{"formula": "(2 0 -1) Ag2HfTe3 surface", "sg": "C2/m", "case": "from the bulk band edges", "xc": "ML-r²SCAN", "IP [eV]": 5.04}
{"formula": "(0001) triniobium octachloride surface", "sg": "P-3m1", "case": "from the bulk band edges", "xc": "ML-HSE", "IP [eV]": 5.12}
{"formula": "(1 0 0) CuGa2PTe2 surface", "sg": "I-4m2", "case": "from the bulk band edges", "xc": "ML-r2SCAN+rVV10", "IP [eV]": 4.62}
{"formula": "(1 0 -1) SrGeTe3 surface", "sg": "P2_1/c", "case": "from the bulk band edges", "xc": "ML-HSE", "IP [eV]": 4.95}
{"formula": "BaYb2Cl8", "sg": "C2/m", "case": "(100) surface, from the bulk band edges", "xc": "ML-r²SCAN", "IP [eV]": 7.47}
{"formula": "N2Te2O9", "sg": "Cc", "case": "(010) surface, from the bulk band edges", "xc": "ML-r²SCAN", "IP [eV]": 8.12}
{"formula": "(1 0 0) selenium trioxide surface", "sg": "P2_1/c", "case": "from the bulk band edges", "xc": "ML-HSE", "IP [eV]": 10.63}
{"formula": "GaRuSbO6", "sg": "P42nm", "case": "(100) surface, from the bulk band edges", "xc": "ML-r²SCAN", "IP [eV]": 6.95}